| crystal | space group | system | theory | result |
|---|---|---|---|---|
| film of PtCoO2 (0001) on Ta5B6 (111) | - | - | ML-r²SCAN+rVV10 | V_CPD 0.55 eV |
| MgF3 | C2/c | - | ML-HSE06 hybrid DFT | normal-incidence reflectivity from ε∞ 0.0329 |
| Y3NbO7 | P-4c2 | - | ML-DFT (PBEsol) | largest longitudinal piezoelectric voltage constant 17 mV m/N |
| S3V2Sb(PO4)6 | R3 | - | ML-r²SCAN+U shifted to the HSE06 gap | refractive index at 589 nm for light polarized along c 1.73 |
| BeSeS | P21/c | at 300 K | ML-r2SCAN meta-GGA | lattice component of thermal conductivity (κl) 11.9 W/mK |
| Ba3(TaO4)2 | P21/c | - | ML-r2SCAN meta-GGA | SOC-corrected formation energy -3.27 eV/atom |
| SrYAgSe2S | Cmcm | - | ML-r²SCAN+rVV10 | electron density-of-states effective mass 0.76 m_e |
| I4/mmm In(110) on P63/mmc Re(10-10), fit 4 | - | - | ML-r²SCAN+rVV10 | shortest nearest-neighbor distance across the interface 2.78 Å |